Surrogate-model predictions

{"compound": "bixbyite Y2O3", "system": "single Y vacancy directly beside the I-on-O substitution", "method": "ML-HSE06", "binding energy associated with I_O(+1) + v_Y(0) → I_O–v_Y(+1) [eV]": 3.64}
{"compound": "A-La2O3", "system": "Li_i defect immediately neighbouring the Ga-on-O substitution", "method": "ML-estimated HSE06", "remark": "shallow levels aren't counted", "ε(+2/+1) above the valence band maximum [eV]": 2.89}
{"compound": "α-quartz SiO2", "space_group": "P3221", "system": "nearest-neighbor pair of germanium at a silicon site and substitutional beryllium on the silicon sublattice", "method": "ML-estimated HSE06", "neutral-state association energy [eV]": 0.27}
{"compound": "zircon-type ZrSiO4", "system": "Ga on Si's site next to Sn on Si's site", "method": "ML-estimated HSE06", "remark": "shallow levels aren't counted", "E_C − ε(0/-1) [eV]": 5.68}